Within ML-r2SCAN+rVV10, orthorhombic Ho<sub>6</sub>Co<sub>2</sub>Al (#71) is found to have a formation energy of -0.21 eV/atom. Within ML-DFT-r2SCAN, tetragonal LaTi<sub>4</sub>Al<sub>2</sub> (#141) is found to have a formation energy of -0.19 eV/atom. Within ML-r2SCAN+rVV10, monoclinic MnNpBr<sub>6</sub> (#12) is found to have a formation energy of -1.47 eV/atom. monoclinic C<sub>6</sub>H<sub>14</sub>N<sub>8</sub>O<sub>4</sub> (#14) was studied in ML-DFT-r2SCAN, where its formation energy equals -0.34 eV/atom.